{"formula": "Sc3Ge6N11", "sg": "P4bm", "xc": "ML-r²SCAN+SOC", "SOC-induced conduction-band spin splitting [meV]": 0.0}